Surrogate-model predictions (not first-principles results).

crystal & space group & method & remark & result \\
\hline
SnC & F-43m & ML-r2SCAN & - & orientation-averaged linear expansion coefficient α(300 K) 3.6 10⁻⁶/K \\
tetragonal ZrTi$_8$MnV$_3$Fe$_3$ & P4/mmm & ML-r2SCAN & - & estimated electronic band gap 0.00 eV \\
amorphous B47Ca29Si24 oxide & - & ML-r2SCAN+rVV10 & a learned potential made the glass & formation energy -2.92 eV atom⁻¹ \\
Sc3In2SiSn3 & F-43m & ML-r2SCAN & - & plasma frequency ω$_p$ 3.45 eV \\